These calculated values have been blurred a little, so none is exact

approximate HSE06 predicts that an Al dopant on a Hf site paired with an In dopant on a Hf site (Al(Hf)–In(Hf)) in monoclinic HfO2 (remark: the host may rearrange around Al_Hf–In_Hf(+1); a lower state of Al_Hf–In_Hf(+1) may be missing; the host may rearrange around Al_Hf(+1); the host may rearrange around In_Hf(+1)) has a binding energy (positive if they attract) (Fermi level at the host's own trapped hole's level) of 1.66 eV.

approximate HSE06 gives a Mg dopant on an In site paired with a Sn dopant on an In site (Mg(In)–Sn(In)) in bixbyite In2O3 a binding energy (positive if they attract) (Mg_In(0) + Sn_In(+1) → Mg_In–Sn_In(+1)) of -0.03 eV.

approximate HSE06 predicts that Cl on C's site next to Ti on Si's site in 4H-SiC (P63mc) has a binding energy (positive if they attract) (between neutral defects) of 0.75 eV.

approximate HSE06 gives an Al dopant on a Zr site paired with a Mg dopant on a Zr site (Al(Zr)–Mg(Zr)) in baddeleyite (ZrO2) a binding energy (positive if they attract) (Al_Zr(-1) + Mg_Zr(-2) → Al_Zr–Mg_Zr(-3)) of 0.1 eV.

approximate HSE06 gives a Be dopant on a Ga site paired with a Li dopant on a Ga site (Be(Ga)–Li(Ga)) in β-Ga2O3 (C2/m) a binding energy (positive if they attract) (Be_Ga(-1) + Li_Ga(-2) → Be_Ga–Li_Ga(-3)) of -0.84 eV.

approximate HSE06 gives Mg on Zn's site next to N on O's site in InGaZnO4 (P2/m) (an ordered alloy) (remark: Mg_Zn–N_O(+5) has rearranged away from the named sites; Mg_Zn–N_O(+5) may not be converged; N_O(+5) may not be converged) a binding energy (positive if they attract) (Mg_Zn(0) + N_O(+5) → Mg_Zn–N_O(+5)) of -0.4 eV.

approximate HSE06 predicts that a P dopant on a N site paired with a Sc dopant on a Ga site (P(N)–Sc(Ga)) in wurtzite GaN (P6_3mc) has a binding energy (positive if they attract) (Fermi level at mid-gap) of -0.25 eV.

approximate HSE06 gives a C dopant on an O site paired with a Si dopant on an Al site (C(O)–Si(Al)) in corundum (Al2O3) a binding energy (positive if they attract) (C_O(+2) + Si_Al(+1) → C_O–Si_Al(+3)) of -0.02 eV.